Surrogate-model predictions for materials that may not exist:

Calculations on the AgMg (110)/B2O3 (01−11) interface with ML-r2SCAN+rVV10 (remark: this method failed a lab check) yield an ideal work of separation (W_sep) of 0.34 J m⁻².

With ML-r2SCAN+rVV10, we obtain for the Pd (001)/TaC (110) interface (remark: this method failed a lab check) an ideal work of separation (W_sep) of 4.53 J m⁻².

Calculations on the La (111)/Al2SiO5 (101) interface with ML-r2SCAN+rVV10 (remark: this method failed a lab check) yield an ideal work of separation (W_sep) of 1.40 J m⁻².

Calculations on Os(0001) on TiAl-ended Ti3AlN(111) (antiperovskite structure) with ML-r2SCAN+rVV10 (remark: this method failed a lab check) yield an ideal work of separation (W_sep) of 5.99 J m⁻².

Calculations on the Fe (110)/MgWO4 (−111) interface with ML-r2SCAN+rVV10 (remark: this method failed a lab check) yield an ideal work of separation (W_sep) of 1.44 J m⁻².

With ML-r2SCAN+rVV10, we obtain for the W (110)/OsB2 (110) interface (remark: this method failed a lab check) an ideal work of separation (W_sep) of 5.16 J m⁻².

With ML-r2SCAN+rVV10, we obtain for the CuPd (110)/RuSi (110) interface (remark: this method failed a lab check) an ideal work of separation (W_sep) of 3.67 J m⁻².

With ML-r2SCAN+rVV10, we obtain for CuPd(110) on CaO(001) (rock salt structure) (remark: this method failed a lab check) an ideal work of separation (W_sep) of 1.11 J m⁻².

Calculations on the Ga (010)/CaF2 (111) interface with ML-r2SCAN+rVV10 (remark: this method failed a lab check) yield an ideal work of separation (W_sep) of 0.26 J m⁻².

With ML-r2SCAN+rVV10, we obtain for the W (110)/Hf-ended HfB2 (0001) interface (remark: this method failed a lab check) an ideal work of separation (W_sep) of 5.41 J m⁻².

Calculations on Cd(0001) on MgGa2O4(001) (spinel structure) with ML-r2SCAN+rVV10 (remark: this method failed a lab check) yield an ideal work of separation (W_sep) of 0.52 J m⁻².

Calculations on the La (001)/baddeleyite-type ZrO2 (001) interface with ML-r2SCAN+rVV10 (remark: this method failed a lab check) yield an ideal work of separation (W_sep) of 1.90 J m⁻².

Calculations on NiAl(110) on SiO2(100) (rutile structure) with ML-r2SCAN+rVV10 (remark: this method failed a lab check) yield an ideal work of separation (W_sep) of 0.26 J m⁻².

With ML-r2SCAN+rVV10, we obtain for the Ru (0001)/LiNbO3 (11−20) interface (remark: this method failed a lab check) an ideal work of separation (W_sep) of 1.63 J m⁻².

Calculations on the CuZn (110)/Ti-ended Ti5Si3 (0001) interface with ML-r2SCAN+rVV10 (remark: this method failed a lab check) yield an ideal work of separation (W_sep) of 3.03 J m⁻².

Calculations on the Ir (111)/LaGaO3 (120) interface with ML-r2SCAN+rVV10 (remark: this method failed a lab check) yield an ideal work of separation (W_sep) of 1.48 J m⁻².

With ML-r2SCAN+rVV10, we obtain for the In (101)/Al-ended Ti2AlC (0001) interface (remark: this method failed a lab check) an ideal work of separation (W_sep) of 1.49 J m⁻².

Calculations on K(110) on TiSi2(111) (C54 structure) with ML-r2SCAN+rVV10 (remark: this method failed a lab check) yield an ideal work of separation (W_sep) of 1.00 J m⁻².

Calculations on the TiAl (101)/NbSi2 (11−21) interface with ML-r2SCAN+rVV10 (remark: this method failed a lab check) yield an ideal work of separation (W_sep) of 3.55 J m⁻².

Calculations on the Bi (0001)/Sc2O3 (110) interface with ML-r2SCAN+rVV10 (remark: this method failed a lab check) yield an ideal work of separation (W_sep) of 0.42 J m⁻².

Calculations on the Rh (001)/AlN (10−10) interface with ML-r2SCAN+rVV10 (remark: this method failed a lab check) yield an ideal work of separation (W_sep) of 3.07 J m⁻².

With ML-r2SCAN+rVV10, we obtain for the NiAl (110)/RhSi (001) interface (remark: this method failed a lab check) an ideal work of separation (W_sep) of 2.86 J m⁻².

Calculations on the RuAl (110)/CaTiO3 (100) interface with ML-r2SCAN+rVV10 (remark: this method failed a lab check) yield an ideal work of separation (W_sep) of 1.36 J m⁻².

Calculations on the Ru (0001)/NbSi2 (0001) interface with ML-r2SCAN+rVV10 (remark: this method failed a lab check) yield an ideal work of separation (W_sep) of 5.28 J m⁻².